Properties predicted by machine learning (not first-principles results)

At the ML-r2SCAN level, Mn-doped Cu at 450 K shows a free energy of grain boundary segregation of -0.24 eV.
According to ML-r2SCAN, La-doped Ni at 400 K has a free energy of grain boundary segregation of -2.19 eV.
At the ML-r2SCAN level, the Zr impurity in HCP Co at T = 500 K shows a free energy of grain boundary segregation of -0.91 eV.
According to ML-r2SCAN, Ga-doped Ir at 850 K has a free energy of grain boundary segregation of -0.41 eV.
At the ML-r2SCAN level, Bi-doped Co at 700 K shows a free energy of grain boundary segregation of -1.06 eV.
According to ML-r2SCAN, Se-doped Ir at 600 K has a free energy of grain boundary segregation of -1.40 eV.
According to ML-r2SCAN, Sb-doped Ag at 400 K has a free energy of grain boundary segregation of -0.20 eV.
According to ML-r2SCAN, S in Cu at 650 K has a free energy of grain boundary segregation of -0.97 eV.
At the ML-r2SCAN level, Au-doped Pt at 800 K shows a free energy of grain boundary segregation of -0.15 eV.
At the ML-r2SCAN level, Ru-doped Ti at 550 K shows a free energy of grain boundary segregation of -0.54 eV.
According to ML-r2SCAN, S-doped Ru at 700 K has a free energy of grain boundary segregation of -1.65 eV.
According to ML-r2SCAN, In-doped Rh at 550 K has a free energy of grain boundary segregation of -0.54 eV.
At the ML-r2SCAN level, the Cd impurity in HCP Co at T = 850 K shows a free energy of grain boundary segregation of -0.58 eV.
According to ML-r2SCAN, Li-doped Au at 650 K has a free energy of grain boundary segregation of -0.08 eV.
According to ML-r2SCAN, Au-doped Cu at 500 K has a free energy of grain boundary segregation of -0.33 eV.
According to ML-r2SCAN, F in Al at 400 K has a free energy of grain boundary segregation of -0.79 eV.
According to ML-r2SCAN, Sr in Cu at 850 K has a free energy of grain boundary segregation of -1.93 eV.
At the ML-r2SCAN level, Li in W at 800 K shows a free energy of grain boundary segregation of -0.81 eV.
According to ML-r2SCAN, Li-doped Cu at 850 K has a free energy of grain boundary segregation of -0.23 eV.
At the ML-r2SCAN level, Cl-doped Pd at 800 K shows a free energy of grain boundary segregation of -0.82 eV.
At the ML-r2SCAN level, P in Cu at 900 K shows a free energy of grain boundary segregation of -0.83 eV.
At the ML-r2SCAN level, K-doped W at 900 K shows a free energy of grain boundary segregation of -2.68 eV.
According to ML-r2SCAN, N in Ru at 450 K has a free energy of grain boundary segregation of -1.19 eV.
According to ML-r2SCAN, Hg-doped Ag at 900 K has a free energy of grain boundary segregation of -0.12 eV.
At the ML-r2SCAN level, Sb-doped Ag at 450 K shows a free energy of grain boundary segregation of -0.19 eV.
At the ML-r2SCAN level, V-doped Ti at 500 K shows a free energy of grain boundary segregation of -0.24 eV.
At the ML-r2SCAN level, Sn-doped Rh at 750 K shows a free energy of grain boundary segregation of -0.53 eV.
According to ML-r2SCAN, Sc-doped Cu at 450 K has a free energy of grain boundary segregation of -0.86 eV.
According to ML-r2SCAN, V in Ru at 600 K has a free energy of grain boundary segregation of -0.18 eV.
According to ML-r2SCAN, Re-doped Cu at 750 K has a free energy of grain boundary segregation of -0.26 eV.
According to ML-r2SCAN, Tc-doped Ti at 550 K has a free energy of grain boundary segregation of -0.44 eV.
At the ML-r2SCAN level, Bi-doped Co at 750 K shows a free energy of grain boundary segregation of -1.05 eV.